{"compound": "Mg3ScZn2Ru6", "space_group": "Pbcm", "method": "ML-DFT (r2SCAN)", "intraband plasma frequency [eV]": 3.55}
{"compound": "orthorhombic TaMn2P", "space_group": "Cmcm", "method": "ML-DFT (r2SCAN)", "intraband plasma frequency [eV]": 2.33}
{"compound": "orthorhombic NbFeNiRu", "space_group": "Pmmm", "method": "ML-DFT (r2SCAN)", "intraband plasma frequency [eV]": 4.78}
{"compound": "ScPd", "space_group": "Pnma", "method": "ML-DFT (r2SCAN)", "intraband plasma frequency [eV]": 3.58}
{"compound": "monoclinic MgSc6Ga8Pt8", "space_group": "P2/m", "method": "ML-DFT (r2SCAN)", "intraband plasma frequency [eV]": 3.66}
{"compound": "orthorhombic La2Al12Co12Sn5", "space_group": "Cmmm", "method": "ML-DFT (r2SCAN)", "intraband plasma frequency [eV]": 2.49}
{"compound": "orthorhombic CuRhPt2", "space_group": "Cmmm", "method": "ML-DFT (r2SCAN)", "intraband plasma frequency [eV]": 7.32}
{"compound": "SrIrAuGe2", "space_group": "I-4m2", "method": "ML-DFT (r2SCAN)", "intraband plasma frequency [eV]": 4.54}
{"compound": "Pt5AgZn", "space_group": "P4/mmm", "method": "ML-DFT (r2SCAN)", "intraband plasma frequency [eV]": 6.10}
{"compound": "tetragonal SrRh2Sn2", "space_group": "P4/nmm", "method": "ML-DFT (r2SCAN)", "intraband plasma frequency [eV]": 3.76}
{"compound": "hexagonal Ta2GeB", "space_group": "P63/mmc", "method": "ML-DFT (r2SCAN)", "intraband plasma frequency [eV]": 4.94}
{"compound": "CaMgZnIn", "space_group": "F-43m", "method": "ML-DFT (r2SCAN)", "intraband plasma frequency [eV]": 6.35}